## Al2CaSrP2H2O11 (space group Fdd2, no. 43)
ML-DFT (r2SCAN) results
modulus of rigidity (G): 62 GPa